compound & space group & case & method & result \\
\hline
LiTiVO₄ (lithium titanium vanadium oxide) & P4₃, no. 78 & - & ML-r²SCAN+U & mh* 10.9 m_0 \\
Li-Mg-Cu compound LiMg₆Cu & I4/mmm, no. 139 & Mg interstitial migration, path: the easiest & ML-r²SCAN on a learned potential's paths & diffusion barrier 0.03 eV \\